Estimates for ideal, clean interfaces

crystal & method & remark & result \\
\hline
Pt(111) (Fm$\bar{3}$m) on a TiS$_{3}$(001) (P2$_{1}$/m) substrate & estimated r2SCAN+rVV10 & this method failed a lab check: work of separation & interface separation energy 1.43 J/m² \\
Ga(111) (Cmce) on a NiS(11$\bar{2}$0) (R3m) substrate & estimated r2SCAN+rVV10 & - & interface separation energy 1.46 J/m² \\
Pt$_{2}$Si$_{3}$(0001) (P6$_{3}$/mmc) on a Pt$_{3}$Ge$_{2}$(101) (Pnma) substrate & estimated r2SCAN+rVV10 & - & interface separation energy 2.19 J/m² \\
Ca(111)/molybdenum disilicide-structured WSi$_{2}$(110) interface & estimated r2SCAN+rVV10 & this method has passed no lab check, and failed one on pairs that react & work of interfacial separation per unit area 2.17 J/m² \\
Au(100) (Fm$\bar{3}$m) on a Ti$_{3}$O(10$\bar{1}$0) (P$\bar{3}$1c) substrate & estimated r2SCAN+rVV10 & - & interface separation energy 3.69 J/m² \\
Ti$_{2}$InN(0001) (P6$_{3}$/mmc) on an Al$_{2}$O$_{3}$(0001) (R$\bar{3}$c) substrate & estimated r2SCAN+rVV10 & this method failed a lab check: work of separation & interface separation energy 1.67 J/m² \\
P-6m2 TaN(10-10) on P4mm BaTiO3(100) & estimated r2SCAN+rVV10 & this method failed a lab check: work of separation & interface separation energy 1.98 J/m² \\
LaCu$_{2}$(10$\bar{1}$0) (P6/mmm) on a Mo$_{2}$N(101) (I4$_{1}$/amd) substrate & estimated r2SCAN+rVV10 & - & interface separation energy 4.05 J/m² \\